Approximate values from a learned model for real and hypothetical materials (not calculations).

Calculations on Be and C on each other's sites in BeAl2C2 in P-3m1 (charge: 0) with ML-r2SCAN meta-GGA yield a site-exchange energy for two neighboring atoms of 3.14 eV.
With ML-r2SCAN with hybrid band edges, we obtain for the 4H-SiC/In0.6La0.4O1.5 interface (remark: a learned potential made the glass; this method failed a lab check) a conduction band offset (CBO, the insulator relative to the semiconductor) of -1.54 eV.
With ML-r2SCAN meta-GGA, we obtain for BiO7PrZr2 in #9 (temperature: 300) an average LTC at 300 K excluding isotope scattering, from r2SCAN Boltzmann transport calculations of 1.09 W/(m K).
Calculations on amorphous Si19.1Y15.4Ti3O53.2N9.4 with ML-r2SCAN meta-GGA (remark: a learned potential made the glass) yield a formation energy E_f of -3.00 eV per atom.
Calculations on the Bi_Ta–Ta_Bi double antisite in bismuth tantalate in #13 (charge: 0) with ML-r2SCAN meta-GGA yield a site-exchange energy for two neighboring atoms of 2.09 eV.
With ML-r2SCAN meta-GGA, we obtain for BaCrCuTe3 in #49 a formation energy from the elements of -0.91 eV per atom.
Calculations on monolayer WSe2 in contact with Re (10-10) with ML-r2SCAN+rVV10 yield an unrelaxed work of separation W_sep of 1.28 J m⁻².
Calculations on amorphous B63Al22Y15 oxide with ML-r2SCAN meta-GGA (remark: a learned potential made the glass) yield an ε(0) of 6.81.
Calculations on K0.5Ag0.5NbO3/KTaO3 on Ba0.5Pb0.5TiO3(001) with an ML model of a dielectric-dependent hybrid + SOC (remark: this method failed a lab check) yield a VBO (first layer relative to the second layer) of 0.51 eV.
With ML-r2SCAN with HSE06 band edges, we obtain for a calcium-on-silicon antisite defect in Ca4Cs4O14Si2Sr in #14 (in the growth limit that most favours this defect) (remark: further charges may be stable) an E_form (E_F at midgap) of 1.97 eV.
Calculations on the BaF2 (111) (fluorite type)/Au (111) interface with ML-r2SCAN+rVV10 (remark: this method failed a lab check) yield an interfacial work of separation of 0.44 J m⁻².
With ML-r2SCAN meta-GGA, we obtain for the ZrO2–Cu3W interface (remark: a learned potential made the glass; this method failed a lab check) a Φ_m,eff of 4.04 eV.
Calculations on Mo on As's site in Ba3(AsO4)2 in R-3m with ML-DD-RSH-CAM (remark: further charges may be stable) yield a (1+/0) donor level above the valence band of 5.72 eV.
Calculations on amorphous Hf88Si12 oxynitride with 10% N with ML-r2SCAN meta-GGA (remark: a learned potential made the glass) yield an ε(0) of 18.0.
Calculations on an AsAuBi(1 1 2) slab in #139 with ML-r2SCAN+rVV10 yield a specific surface energy of 0.57 J m⁻².
Calculations on the (010) surface of Y6Hg2S in P21/c with ML-r2SCAN meta-GGA yield a work function of 3.02 eV.